Estimated by a model fitted to DFT

ML-predicted r2SCAN+rVV10 predicts that lanthanum antimonide (100) covered by Pt₆Si₅(001) has a work of separation of 1.95 J/m².
ML-predicted r2SCAN+rVV10 gives CuPN₂(110) covered by copper monotelluride (001) (remark: this method failed a lab check: work of separation) a work of separation of 0.54 J/m².
ML-predicted r2SCAN+rVV10 gives NbBO₄(110) covered by bcc tungsten(110) (remark: this method failed a lab check: work of separation) a work of separation of 2.53 J/m².
ML-predicted r2SCAN+rVV10 gives gold(100) covered by BaAg₅(0001) a work of separation of 2.41 J/m².